Q: What does ML-r²SCAN+rVV10 give for CaLu3Nb3O13 (P-1, No. 2)?
A: The compressional wave velocity is 5.61 km/s.

Task: estimate the ML-r2SCAN result for InScTiV (F-43m, No. 216).
Answer: compressional wave velocity 5.28 km/s

Q: What does ML-r2SCAN give for NiIrCuMg (F-43m)?
A: The compressional wave velocity is 4.76 km/s.

Q: What does ML-r2SCAN give for CuNiSc2 (Pm-3m, No. 221)?
A: The compressional wave velocity is 5.48 km/s.

Task: estimate the ML-r2SCAN result for SnZnZr4 (C2/m, No. 12).
Answer: compressional wave velocity 4.92 km/s

Task: estimate the ML-r2SCAN result for Ba6Sr4CaAl11In7 (I4/mmm).
Answer: compressional wave velocity 3.90 km/s

Task: estimate the ML-r2SCAN result for Ra2BaIrO6 (C2/m).
Answer: compressional wave velocity 4.01 km/s

Task: estimate the ML-r2SCAN result for Au6Ba3Ga3LaPt2 (I-4m2, No. 119).
Answer: compressional wave velocity 2.93 km/s

Task: estimate the ML-r2SCAN result for Sr4La8Si5Bi2 (P21).
Answer: compressional wave velocity 3.71 km/s

Task: estimate the ML-r²SCAN+U result for BrFeO4Sn (Pbcn, No. 60).
Answer: compressional wave velocity 5.24 km/s

Task: estimate the ML-r2SCAN result for sodium bismuth fluoride (I4/mcm, No. 140).
Answer: compressional wave velocity 4.16 km/s

Q: What does ML-r2SCAN give for AlIr2 (P21/c)?
A: The compressional wave velocity is 5.27 km/s.